Learned estimates of DFT results for possibly hypothetical materials:

[ML-r2SCAN with HSE06's shift] non-crystalline (TeO₂)₀.₇₆(SrO)₀.₂₄ (remark: a learned potential made the glass; this method failed a lab check): predicted Eg (Tauc) = 3.7 eV
[ML-r²SCAN] non-crystalline Ge₀.₇₄Al₀.₂₆O₁.₄₅₄N₀.₂₇₇ (remark: a learned potential made the glass): ε(0) = 8
[an ML model of a learned potential] amorphous Y42Si36Ta22 oxide: mass per unit volume = 4.9 g cm⁻³
[ML-r²SCAN] Ta₂WCN₂ (#156), paired Ta-on-C and C-on-Ta antisites, charge: 0: defect formation energy E_form of a closely spaced antisite pair = 10.2 eV
[ML-r2SCAN+rVV10 with HSE06 band edges] trigonal hafnium disulfide (0001) contacted by hexagonal cobalt(101̄1) (remark: this method failed a lab check): electron Schottky barrier = 0.2 eV
[ML-r²SCAN] Ti₉V₉Zn₁₇Ga₃₇ (#71): B0 = 112 GPa
[ML-r²SCAN] C₂H₅Li₂NO₆S (#33), (100) slab, from the bulk band edges: ionization energy = 6.7 eV
[ML-r2SCAN+rVV10] bilayer ScAgP2Te6 (remark: this method failed a lab check): work of adhesion (Wad) = 0.28 J m-2
[ML-r2SCAN+rVV10] Bi3VO (Pm-3m): B0 = 75 GPa
[ML-r2SCAN+U] Mg3Tl2Fe3Mo4O20 (P-1) (remark: without LO-TO splitting): highest optical phonon frequency at Γ = 943 cm^-1
[ML-r²SCAN] largely disordered Tl₃Pd on a-HfO₂, interfacial oxygen 4.5 nm⁻² (remark: a learned potential made the glass; this method failed a lab check): Φm,eff = 5.2 eV
[ML-r2SCAN+rVV10] amorphous Sn36Zr28N21W15 oxide (remark: a learned potential made the glass): density (d) = 5.6 g cm⁻³
[ML-r2SCAN+rVV10] Nb(110) on Ta-ended TaN(10−12) (tungsten carbide structure) (remark: this method failed a lab check): separation work = 4.2 J m-2
[ML-r2SCAN with HSE06 band edges] YRh₂ deposited on aluminum arsenide (001) (remark: this method failed a lab check): electron Schottky barrier = 0.6 eV
[ML-r2SCAN with hybrid band edges] amorphous Be0.5Ti0.5O1.29N0.14 on 4H-SiC (remark: a learned potential made the glass; this method failed a lab check): CBO (Be₀.₅Ti₀.₅O₁.₂₉N₀.₁₄ relative to 4H-SiC) = -0.4 eV
[ML-RPBE] Co₆Ga₅Ge (#65), (010) slab: hydrogen adsorption energy calculated with the RPBE functional = -0.2 eV